Rough figures, taken from calculations and perturbed at random

{"compound": "ordered Hf₀.₅Zr₀.₅O₂", "space_group": "Pc", "system": "(C_O + Ta_Hf) complex, ordered alloy", "method": "approximate HSE", "(3+/−) charge transition level below the CBM [eV]": 3.1}
{"compound": "alpha-quartz SiO₂", "space_group": "P3₂21", "system": "(C_O + Kᵢ) complex", "method": "approximate HSE", "(0/−) charge transition level below the CBM [eV]": 3.16}
{"compound": "4H-SiC", "space_group": "P63mc", "system": "Cl on C's site next to Ga on Si's site", "method": "approximate HSE", "(2+/+) charge transition level below the CBM [eV]": 1.06}
{"compound": "cubic BN", "system": "point defect V_N", "method": "approximate HSE", "remark": "v_N(-3) can rearrange into a lower defect; v_N(-3) has rearranged away from the named sites; v_N can rearrange into a lower defect; at or just beyond a band edge in HSE06", "(−/3−) charge transition level below the CBM [eV]": 0.11}
{"compound": "monoclinic ZrO₂", "system": "(N_O + Y_Zr) complex", "method": "approximate HSE", "(3+/+) charge transition level below the CBM [eV]": 3.55}
{"compound": "C-type Y₂O₃", "system": "(Ca_Y + N_O) complex", "method": "approximate HSE", "(−/2−) charge transition level below the CBM [eV]": 2.15}
{"compound": "wurtzite GaN", "system": "(Al_Ga + Li_Ga) complex", "method": "approximate HSE", "(0/−) charge transition level below the CBM [eV]": 2.91}
{"compound": "A-La₂O₃", "system": "(N_O + Hᵢ) complex", "method": "approximate HSE", "remark": "the host may rearrange around N_O–H_i(+6); N_O–H_i(+6) may not be converged; N_O–H_i(+5) may not be converged", "(6+/5+) charge transition level below the CBM [eV]": 4.4}
{"compound": "wurtzite ZnO", "space_group": "P63mc", "system": "N on O's site next to interstitial Zn", "method": "approximate HSE", "(2+/+) charge transition level below the CBM [eV]": 2.55}
{"compound": "alpha-Al₂O₃", "space_group": "R3̄c", "system": "(F_O + Oᵢ) complex", "method": "approximate HSE", "remark": "the host may rearrange around F_O–O_i(+1); F_O–O_i(-1) has rearranged away from the named sites", "(+/−) charge transition level below the CBM [eV]": 5.48}
{"compound": "monoclinic HfO2", "space_group": "P21/c", "system": "Nb on Hf's site next to interstitial F", "method": "approximate HSE", "remark": "Nb_Hf–F_i can rearrange into a lower defect", "(0/−) charge transition level below the CBM [eV]": 1.42}
{"compound": "Si-I", "system": "(S_Si + Te_Si) complex", "method": "approximate HSE", "(+/0) charge transition level below the CBM [eV]": -0.17}
{"compound": "hafnon (HfSiO₄)", "system": "(P_Si + V_Hf) complex", "method": "approximate HSE", "remark": "the host may rearrange around P_Si–v_Hf(+1); P_Si–v_Hf can rearrange into a lower defect", "(+/−) charge transition level below the CBM [eV]": 5.77}
{"compound": "diamond-cubic Ge", "space_group": "Fd-3m", "system": "As on Ge's site next to a vacancy of Ge", "method": "approximate HSE", "(2−/3−) charge transition level below the CBM [eV]": 0.21}
{"compound": "beta-Si₃N₄", "system": "(Hf_Si + Si_N) complex", "method": "approximate HSE", "remark": "Hf_Si–Si_N(+3) may not be converged", "(3+/+) charge transition level below the CBM [eV]": 4.1}
{"compound": "2H-MoS₂", "system": "(O_S + V_Mo) complex", "method": "approximate HSE", "(0/−) charge transition level below the CBM [eV]": 1.25}